# ML estimates for possibly hypothetical materials (not simulated directly)

Q: What does ML-DFT-r2SCAN give for Na2InF5 (#63) (remark: without LO-TO splitting)?
A: The top optical phonon is 533 cm⁻¹.

Q: What does ML-DFT-r2SCAN give for La6Ni6P17 (#217)?
A: The energy of formation is -1.0 eV per atom.

Q: What does ML-DFT-r2SCAN give for a neutral Ga-site vacancy (V_Ga) in NbNiRuGa (#119) (Ga-rich)?
A: The defect formation energy is 3.0 eV.

Q: What does ML-DFT-r2SCAN give for B solute in Rh at 600 K?
A: The free energy of segregation to grain boundaries is -1.2 eV.

Task: estimate the ML-HSE06 with spin–orbit coupling result for the Ge/Al0.875In0.125As heterojunction, coherently strained to (001)-oriented GaAs (remark: this method failed a lab check).
Answer: hole barrier from the first layer into the second 1.1 eV

Task: estimate the ML model of a dielectric-dependent hybrid with spin–orbit coupling result for PbHf0.25Ge0.75O3/Ba0.5Pb0.5TiO3 on LaScO3(001) (remark: this method failed a lab check).
Answer: electron barrier from the first layer into the second -0.3 eV

Q: What does ML-DFT-r2SCAN give for non-crystalline Fe0.39Ni0.31W0.11B0.19 (remark: a learned potential made the glass; the modulus is about 15% above a fully relaxed glass's)?
A: The Young's modulus is 165 GPa.

Task: estimate the ML-DFT-r2SCAN result for Y2ZrTaN5 (#12).
Answer: energy of formation -1.7 eV per atom

Task: estimate the ML-r2SCAN+rVV10 result for boron silicon lanthanum scandium oxynitride glass (B/(B+Si+La+Sc) = 0.29, La/(B+Si+La+Sc) = 0.23, Sc/(B+Si+La+Sc) = 0.18, N/(N+O) = 0.5) (remark: a learned potential made the glass).
Answer: Young's modulus 100 GPa

Q: What does ML-r2SCAN+rVV10 give for Ti6Nb9Si3As2(0 1 1) (#71)?
A: The work function is 3.9 eV.

Q: What does ML-DFT-r2SCAN give for SrAu3W3 (#59)?
A: The bulk modulus is 127 GPa.

Q: What does ML-DFT-r2SCAN give for the (001) surface of RuCd2Sb (P42/mnm)?
A: The work function is 4.1 eV.

Q: What does ML-r2SCAN+rVV10 give for BiSnTe2Cl (#155)?
A: The hole mass is 0.3 m_e.

Q: What does ML-DFT-r2SCAN give for ZrMnPd6 (Fm-3m)?
A: The energy of formation is -0.6 eV per atom.

Q: What does ML-r2SCAN+rVV10 give for Pd5Si(1 0 -1) (#12)?
A: The surface energy is 1.9 J/m².

Q: What does ML-RPBE give for the (11-1) surface of B10Rh24Au3O5 (Pm)?
A: The adsorption energy of O by RPBE is 0.4 eV.

Task: estimate the ML-r2SCAN with hybrid band edges result for the a-Sn0.8Y0.2O1.38N0.35–InGaSb2 interface (remark: a learned potential made the glass; this method failed a lab check).
Answer: electron barrier 0.4 eV

Task: estimate the ML model of a dielectric-dependent hybrid with spin–orbit coupling result for the β-Ga2O3/β-AlGa0.75In0.25O3 heterojunction, coherently strained to (001)-oriented β-Al1.25In0.5Ga0.25O3 (remark: this method failed a lab check).
Answer: electron barrier from the first layer into the second 0.5 eV

Task: estimate the ML-r2SCAN with hybrid band edges result for the a-Si0.8Mg0.2O1.8–GaAs interface (remark: a learned potential made the glass; this method failed a lab check).
Answer: electron barrier 3.5 eV

Q: What does ML-r2SCAN+rVV10 with HSE06 band edges give for the V3B4 (001)/MgSiAs2 (110) contact (remark: this method failed a lab check)?
A: The electron barrier is 0.8 eV.

Task: estimate the ML-DFT-r2SCAN result for Nd2Ti2O7 (Fd-3m) (temperature: 300).
Answer: mean lattice thermal conductivity with one isotope of each element at 300 K by the Boltzmann equation in r2SCAN 1.8 W/(m K)

Q: What does ML-r2SCAN+rVV10 give for La0.43Hf0.34Zr0.23O1.785 glass (remark: a learned potential made the glass)?
A: The density is 7.1 g/cm³.

Q: What does ML-DFT-r2SCAN give for silicon calcium magnesium oxynitride glass (Ca/(Si+Ca+Mg) = 0.4, Mg/(Si+Ca+Mg) = 0.07, N/(N+O) = 0.5) (remark: a learned potential made the glass)?
A: The static dielectric constant is 11.

Q: What does ML-r2SCAN and HSE06 give for Mn2AlCr3S8 (#166)?
A: The static permittivity is 10.

Q: What does ML-r2SCAN with HSE06 band edges give for a Ba-on-Ta antisite (Ba_Ta) in BaPaTaO6 (#149) (in the growth that favours it most) (remark: further charges may be stable)?
A: The formation energy with Fermi level in mid gap is 3.5 eV.

Task: estimate the ML-HSE06 with spin–orbit coupling result for the Ga0.1875Al0.8125As/In0.125Al0.25Ga0.625P heterojunction, coherently strained to (001)-oriented Al0.125Ga0.875P (remark: this method failed a lab check).
Answer: hole barrier from the first layer into the second 0.3 eV

Task: estimate the ML-DFT-r2SCAN result for Nb9O21(VO4) (I-4).
Answer: mean electron mass 1.3 electron masses

Q: What does ML-r2SCAN+rVV10 give for Rh0.37Si0.37N0.26 glass (ρ = 2.742 g/cm³) (remark: a learned potential made the glass)?
A: The Young's modulus is 195 GPa.

Task: estimate the ML-r2SCAN+rVV10 result for CdCl2 (0001) on an Ag2SiS3 (10-1) substrate (remark: this method failed a lab check).
Answer: work of separation 0.2 J/m²

Task: estimate the ML-r2SCAN+U result for Mg4TiNb4O11 (#204).
Answer: energy of formation -2.8 eV per atom

Task: estimate the ML-DFT-HSE06 result for CaSn3BiF11 (C2/c).
Answer: estimated band gap 4.5 eV

Q: What does ML-DFT-r2SCAN give for AcPO4 (#152) (remark: without LO-TO splitting)?
A: The top optical phonon is 1079 cm⁻¹.